Surrogate-model predictions

NbB$_2$(10$\bar{1}$1) [P6/mmm] on top of HfC(100) [Fm$\bar{3}$m] by ML-r2SCAN+rVV10 => work of separation 2.35 J/m²
Bi$_4$Se$_3$(0001) [R$\bar{3}$m] on top of RhSi(111) [P2$_1$3] by ML-r2SCAN+rVV10 => work of separation 1.45 J/m²
Ta$_4$AlC$_3$(0001) [P6$_3$/mmc] on top of BeO(0001)A [P6$_3$mc] by ML-r2SCAN+rVV10 (remark: this method failed a lab check: work of separation) => work of separation 2.88 J/m²
Cu(110) [Fm$\bar{3}$m] on top of Ra(110) [Im$\bar{3}$m] by ML-r2SCAN+rVV10 => work of separation 1.89 J/m²
tetragonal CuAl₂(110) deposited on orthorhombic Ag₂BaSnSe₄(010) by ML-r2SCAN+rVV10 (remark: this method failed a lab check: work of separation) => work of separation 1.05 J/m²
Ca$_4$As$_2$O(001) [I4/mmm] on top of ZnIn$_2$Te$_4$(100) [I$\bar{4}$] by ML-r2SCAN+rVV10 => work of separation 0.46 J/m²
CdZnTe$_2$(100) [P$\bar{4}$m2] [zincblende (110)] on top of Th$_3$P$_4$(110) [I$\bar{4}$3d] by ML-r2SCAN+rVV10 => work of separation 0.9 J/m²
SiO$_2$(01$\bar{1}$1) [P3$_2$21] on top of ScAlN$_2$(110) [Pmc2$_1$] [wurtzite (10-10)] by ML-r2SCAN+rVV10 => work of separation 1.96 J/m²
WSi$_2$(001) [I4/mmm] on top of Ti$_5$Si$_4$(001) [P4$_1$2$_1$2] by ML-r2SCAN+rVV10 => work of separation 3.87 J/m²
NbAs(103) [I4$_1$md] on top of LaSeF(10$\bar{1}$0) [P6$_3$/mmc] by ML-r2SCAN+rVV10 (remark: this method failed a lab check: work of separation) => work of separation 0.64 J/m²
GeO$_2$(100) [P4$_2$/mnm] on top of B$_6$P(10$\bar{1}$1) [R$\bar{3}$m] by ML-r2SCAN+rVV10 => work of separation 3.21 J/m²
I4/mcm Mo2B(101) on P6/mmm HfB2(0001) by ML-r2SCAN+rVV10 => work of separation 5.43 J/m²
Nb$_4$O$_5$(100) [P4$_2$/nmc] on top of CrSBr(001) [Pmmn] by ML-r2SCAN+rVV10 (remark: this method failed a lab check: work of separation) => work of separation 0.57 J/m²
Mo(110) [Im$\bar{3}$m] on top of Ir$_2$Si(100) [Pnma] by ML-r2SCAN+rVV10 => work of separation 5.28 J/m²
GaAsO$_4$(01$\bar{1}$2) [P3$_1$21] on top of SiO$_2$(100) [P4$_1$2$_1$2] by ML-r2SCAN+rVV10 => work of separation 2.62 J/m²
P4/mmm FePt(100) on Pm-3m LaMg(111) by ML-r2SCAN+rVV10 => work of separation 3.42 J/m²
SnO$_2$(100) [P4$_2$/mnm] on top of Pb$_2$O$_3$(100) [P2$_1$/c] by ML-r2SCAN+rVV10 => work of separation 0.85 J/m²
trigonal CaCd₂Sb₂(0001) deposited on cubic K₂PtCl₆(111) by ML-r2SCAN+rVV10 => work of separation 0.5 J/m²
ScGe(010) [Cmcm] on top of ZrTe$_3$(10$\bar{1}$) [P2$_1$/m] by ML-r2SCAN+rVV10 => work of separation 1.5 J/m²
Th(111) [Fm$\bar{3}$m] on top of W(110) [Im$\bar{3}$m] by ML-r2SCAN+rVV10 => work of separation 3.79 J/m²
Nb$_5$Te$_4$(110) [I4/m] on top of Ge$_4$As$_2$Te$_7$(0001) [R$\bar{3}$m] by ML-r2SCAN+rVV10 (remark: this method failed a lab check: work of separation) => work of separation 0.36 J/m²
LaMg$_3$(110) [Fm$\bar{3}$m] on top of RuO$_2$(110) [P4$_2$/mnm] by ML-r2SCAN+rVV10 => work of separation 4.32 J/m²
BaNbO$_3$(100) [Pm$\bar{3}$m] on top of RuB$_2$(110) [Pmmn] by ML-r2SCAN+rVV10 => work of separation 2.1 J/m²
Co$_2$MnAl(100) [Fm$\bar{3}$m] on top of NbC(100) [Fm$\bar{3}$m] by ML-r2SCAN+rVV10 => work of separation 3.25 J/m²
ZrB$_2$(11$\bar{2}$0) [P6/mmm] on top of SrMoO$_4$(112) [I4$_1$/a] by ML-r2SCAN+rVV10 (remark: this method failed a lab check: work of separation) => work of separation 1.82 J/m²
Y$_5$Ge$_3$(10$\bar{1}$0) [P6$_3$/mcm] on top of Na(100) [Im$\bar{3}$m] by ML-r2SCAN+rVV10 => work of separation 0.84 J/m²
Rh(001)/TaN(11$\bar{2}$0) (ε-TaN type) interface by ML-r2SCAN+rVV10 (remark: this method has passed no lab check, and failed one on pairs that react) => work of separation 3.13 J/m²
P63/mmc Ti2AlC(0001) on P4/mmm CoPt(101) by ML-r2SCAN+rVV10 => work of separation 5.23 J/m²
Pt(111)/Al-terminated 211 MAX-type Ti$_2$AlN(0001) interface by ML-r2SCAN+rVV10 (remark: this method has passed no lab check, and failed one on pairs that react) => work of separation 5.14 J/m²
Fd-3m LaNi2(110) on Fm-3m CdF2(110) by ML-r2SCAN+rVV10 (remark: this method failed a lab check: work of separation) => work of separation 2.53 J/m²
Im-3m Na(100) on Fm-3m HfO2(111) by ML-r2SCAN+rVV10 (remark: this method failed a lab check: work of separation) => work of separation 0.62 J/m²
Na(110) on Si3N4(10−10) (α-silicon nitride structure) by ML-r2SCAN+rVV10 (remark: this method failed its lab check) => work of separation 1.55 J/m²